In0.125Ga0.875As/In0.875Al0.125As on GaAs(001)
functional: ML-HSE06 with spin–orbit coupling
predicted E_g(In0.875Al0.125As): 0.65 eV

InxGa1−xAs (x = 0.4375)/In0.75Al0.1875Ga0.0625As heterojunction grown on InAs(001)
functional: ML-HSE06 with spin–orbit coupling
predicted E_g(In0.75Al0.1875Ga0.0625As): 0.575 eV

InxAl1−xAs (x = 0.125)/Si1−xGex (x = 0.96875) heterojunction grown on GaAs(001)
functional: ML-HSE06 with spin–orbit coupling
predicted E_g(Si0.03125Ge0.96875): 0.73 eV

In0.4375Ga0.5625As0.6875P0.3125/In0.5Al0.3125Ga0.1875P heterojunction grown on GaAs(001)
functional: ML-HSE06 with spin–orbit coupling
predicted E_g(In0.5Al0.3125Ga0.1875P): 2.20 eV

MgS1−xSex (x = 0.125)/Zn0.8125Cd0.1875S0.1875Se0.8125 heterojunction grown on MgS0.4375Se0.5625(001)
functional: ML-HSE06 with spin–orbit coupling
predicted E_g(Zn0.8125Cd0.1875S0.1875Se0.8125): 2.05 eV

GaAs0.375P0.5Sb0.125/Al0.625Ga0.375As0.6875P0.3125 on GaAs(001)
functional: ML-HSE06 with spin–orbit coupling
predicted E_g(Al0.625Ga0.375As0.6875P0.3125): 1.91 eV

In0.75Ga0.25As0.4375P0.1875Sb0.375/In0.5625Ga0.4375As0.0625P0.9375 heterojunction grown on Zn0.0625Cd0.9375Se(110)
functional: ML-HSE06 with spin–orbit coupling
predicted E_g(In0.5625Ga0.4375As0.0625P0.9375): 0.589 eV

In0.125Ga0.875N/Al0.8125Ga0.1875N on GaN(0001)
functional: ML-HSE06 with spin–orbit coupling
predicted E_g(Al0.8125Ga0.1875N): 4.62 eV